Task: estimate the ML-DFT-HSE06 result for LaTlO3 in R3m.
Answer: estimated electronic band gap 2.17 eV

Task: estimate the ML-DFT-HSE06 result for Hf5Bi2Br4 in I4/mmm, No. 139.
Answer: estimated electronic band gap 0.00 eV

Task: estimate the ML-DFT-HSE06 result for Ga4Ge3 in P-4m2.
Answer: estimated electronic band gap 0.19 eV

Task: estimate the ML-DFT-HSE06 result for Tm2Si2Pb2O9 in P-1, No. 2 (remark: 4f levels left out).
Answer: estimated electronic band gap 4.46 eV

Q: What does ML-DFT-HSE06 give for CaGeSe2 in Pmn21, No. 31?
A: The estimated electronic band gap is 1.46 eV.

Q: What does ML-DFT-HSE06 give for YSc3Pt4Sb4 in C2, No. 5?
A: The estimated electronic band gap is 0.94 eV.

Task: estimate the ML-HSEsol result for LiMg15Ge16Sb31S in P1, No. 1.
Answer: estimated electronic band gap 0.86 eV

Task: estimate the ML-DFT-HSE06 result for Cs4ZnSnBi2Te2 in Pccm, No. 49.
Answer: estimated electronic band gap 0.99 eV

Task: estimate the ML-DFT-HSE06 result for La2ScF11 in Ibam, No. 72.
Answer: estimated electronic band gap 2.65 eV

Task: estimate the ML-DFT-HSE06 result for Cu2TiSe3 in P21, No. 4.
Answer: estimated electronic band gap 1.07 eV

Q: What does ML-DFT-HSE06 give for Ba4CaAs3O12 in Im-3m, No. 229?
A: The estimated electronic band gap is 0.00 eV.

Task: estimate the ML-DFT-HSE06 result for Sc3SiSe2 in P-3m1, No. 164.
Answer: estimated electronic band gap 0.00 eV

Task: estimate the ML-DFT-HSE06 result for Ca2Ta2O7 in C2/m, No. 12.
Answer: estimated electronic band gap 6.37 eV

Task: estimate the ML-DFT-HSE06 result for ordered CsBa0.5Sr0.5TlPbCl6 in P21/c, No. 14.
Answer: estimated electronic band gap 4.35 eV

Task: estimate the ML-DFT-HSE06 result for K3Ag(SeO3)2 in P-3.
Answer: estimated electronic band gap 4.49 eV

Task: estimate the ML-DFT-HSE06 result for Sc6AlCuAg2AuS8 in P1, No. 1.
Answer: estimated electronic band gap 0.11 eV

Q: What does ML-DFT-HSE06 give for KRbSb4O16 in R-3m?
A: The estimated electronic band gap is 3.18 eV.

Q: What does ML-DFT-HSE06 give for La4RuCo10P5 in R-3m, No. 166?
A: The estimated electronic band gap is 0.00 eV.

Task: estimate the ML model of an optimally tuned hybrid with spin-orbit coupling result for ThNb2O7 in C2/m, No. 12.
Answer: estimated electronic band gap 4.13 eV

Task: estimate the ML-DFT-HSE06 result for K3PTeS3 in Pnma.
Answer: estimated electronic band gap 2.97 eV

Q: What does ML-DFT-HSE06 give for Ca2N2At in C2/c, No. 15?
A: The estimated electronic band gap is 0.69 eV.

Task: estimate the ML-HSE06 with spin-orbit coupling result for Al7In3Sb8P2 in P321.
Answer: estimated electronic band gap 1.06 eV

Q: What does ML-DFT-HSE06 give for CsRh(SO4)2 in P-3?
A: The estimated electronic band gap is 4.09 eV.

Q: What does ML-DFT-HSE06 give for Ra2LaOsN6 in Fm-3m, No. 225?
A: The estimated electronic band gap is 0.00 eV.

Task: estimate the ML-G0W0 with spin-orbit coupling result for Sc2AlBiS6 in P1, No. 1.
Answer: estimated electronic band gap 2.61 eV

Q: What does ML-DFT-HSE06 give for C10H20I2N2O2Si2 in P21/c, No. 14?
A: The estimated electronic band gap is 4.63 eV.

Q: What does ML-DFT-HSE06 give for MgIn2Sn in Cmmm, No. 65?
A: The estimated electronic band gap is 0.00 eV.

Q: What does ML-DFT-HSE06 give for Ac2BeInSe5 in Pnma, No. 62?
A: The estimated electronic band gap is 0.71 eV.

Task: estimate the ML-DFT-HSE06 result for BiInTeO6 in F-43m.
Answer: estimated electronic band gap 3.21 eV

Q: What does ML-DFT-HSE06 give for Tl2PbO4 in Pnma, No. 62?
A: The estimated electronic band gap is 1.67 eV.

Task: estimate the ML-DFT-HSE06 result for Hf12O3N14 in P6mm, No. 183.
Answer: estimated electronic band gap 2.26 eV

Q: What does ML-DD-RSH-CAM with spin-orbit coupling give for Sr4Ti7Ge2O22 in C2, No. 5?
A: The estimated electronic band gap is 5.50 eV.